Approximate values from a learned model:

When the a-Ho0.6Si0.4O1.7/Si3Ge insulator-semiconductor interface is calculated with ML-r2SCAN with hybrid band edges (remark: a learned potential made the glass; this method failed a lab check; 4f levels left out), the electron tunneling barrier is 2.4 eV.
We ran ML-r2SCAN with hybrid band edges on the a-Sc0.7Al0.3O1.5/InGaAs2 insulator-semiconductor interface (remark: a learned potential made the glass; this method failed a lab check) and found that its electron tunneling barrier is 3.0 eV.
We ran ML-r2SCAN with hybrid band edges on amorphous Ti0.7Hf0.3O2 on InAlAs2 (remark: a learned potential made the glass; this method failed a lab check) and found that its electron tunneling barrier is 0.6 eV.
When the a-Pd0.8Hf0.2O2/4H-SiC insulator-semiconductor interface is calculated with ML-r2SCAN with hybrid band edges (remark: a learned potential made the glass; this method failed a lab check), the electron tunneling barrier is -0.3 eV.
When amorphous Ti0.8Al0.2O1.9 on 4H-SiC is calculated with ML-r2SCAN with hybrid band edges (remark: a learned potential made the glass; this method failed a lab check), the electron tunneling barrier is -0.3 eV.
We ran ML-r2SCAN with hybrid band edges on amorphous Sc0.8Ba0.2O1.4 on GaN (remark: a learned potential made the glass; this method failed a lab check) and found that its electron tunneling barrier is 1.8 eV.
We ran ML-r2SCAN with hybrid band edges on the a-B0.6Nb0.4O1.9/1L-MoS2 insulator-semiconductor interface (remark: a learned potential made the glass; this method failed a lab check) and found that its electron tunneling barrier is 0.9 eV.
We ran ML-r2SCAN with hybrid band edges on the a-Tm0.8Ta0.2O1.03N0.44/4H-SiC insulator-semiconductor interface (remark: a learned potential made the glass; this method failed a lab check; 4f levels left out) and found that its electron tunneling barrier is -0.1 eV.
When amorphous Ta0.8Lu0.2O2.3 on 4H-SiC is calculated with ML-r2SCAN with hybrid band edges (remark: a learned potential made the glass; this method failed a lab check), the electron tunneling barrier is 0.4 eV.
We ran ML-r2SCAN with hybrid band edges on the a-Ta0.6La0.4O1.8N0.2/GaN insulator-semiconductor interface (remark: a learned potential made the glass; this method failed a lab check) and found that its electron tunneling barrier is 1.4 eV.
We ran ML-r2SCAN with hybrid band edges on the a-Dy0.5Ge0.5O1.07N0.46/4H-SiC insulator-semiconductor interface (remark: a learned potential made the glass; this method failed a lab check; 4f levels left out) and found that its electron tunneling barrier is 0.0 eV.
When amorphous Si0.8Ba0.2O1.8 on 4H-SiC is calculated with ML-r2SCAN with hybrid band edges (remark: a learned potential made the glass; this method failed a lab check), the electron tunneling barrier is 2.3 eV.
We ran ML-r2SCAN with hybrid band edges on the a-Be0.8Ta0.2O1.3/SiGe3 insulator-semiconductor interface (remark: a learned potential made the glass; this method failed a lab check) and found that its electron tunneling barrier is 2.4 eV.
We ran ML-r2SCAN with hybrid band edges on the a-Al0.6Y0.4O1.5/GaN insulator-semiconductor interface (remark: a learned potential made the glass; this method failed a lab check) and found that its electron tunneling barrier is 2.0 eV.
We ran ML-r2SCAN with hybrid band edges on the a-Hf0.6La0.4O1.31N0.33/1L-MoSe2 insulator-semiconductor interface (remark: a learned potential made the glass; this method failed a lab check) and found that its electron tunneling barrier is 2.6 eV.
We ran ML-r2SCAN with hybrid band edges on the a-Al0.8Ge0.2O1.6/Si insulator-semiconductor interface (remark: a learned potential made the glass; this method failed a lab check) and found that its electron tunneling barrier is 1.1 eV.
When the a-Sm2O3/GaSb insulator-semiconductor interface is calculated with ML-r2SCAN with hybrid band edges (remark: a learned potential made the glass; this method failed a lab check; 4f levels left out), the electron tunneling barrier is 1.8 eV.
We ran ML-r2SCAN with hybrid band edges on the a-Sm0.7Ba0.3O1.35/1L-WS2 insulator-semiconductor interface (remark: a learned potential made the glass; this method failed a lab check; 4f levels left out) and found that its electron tunneling barrier is 3.0 eV.
We ran ML-r2SCAN with hybrid band edges on the a-Ge0.8La0.2O1.63N0.18/GaN insulator-semiconductor interface (remark: a learned potential made the glass; this method failed a lab check) and found that its electron tunneling barrier is 1.1 eV.
We ran ML-r2SCAN with hybrid band edges on the a-Y0.7Ti0.3O1.2N0.3/4H-SiC insulator-semiconductor interface (remark: a learned potential made the glass; this method failed a lab check) and found that its electron tunneling barrier is -0.2 eV.
We ran ML-r2SCAN with hybrid band edges on the a-Si0.7Sc0.3O1.59N0.18/GaN insulator-semiconductor interface (remark: a learned potential made the glass; this method failed a lab check) and found that its electron tunneling barrier is 3.2 eV.
We ran ML-r2SCAN with hybrid band edges on the a-Al0.8Hf0.2O1.6/1L-MoSe2 insulator-semiconductor interface (remark: a learned potential made the glass; this method failed a lab check) and found that its electron tunneling barrier is 1.9 eV.
We ran ML-r2SCAN with hybrid band edges on the a-Mg0.8Al0.2O1.1/GaN insulator-semiconductor interface (remark: a learned potential made the glass; this method failed a lab check) and found that its electron tunneling barrier is 1.2 eV.
We ran ML-r2SCAN with hybrid band edges on amorphous Sc0.7Tb0.3O1.5 on 3C-SiC (remark: a learned potential made the glass; this method failed a lab check; 4f levels left out) and found that its electron tunneling barrier is 2.7 eV.